{"formula": "Rb2B2S7", "sg": "C2/c", "xc": "ML-r²SCAN+rVV10", "modulus of rigidity (G) [GPa]": 10.2}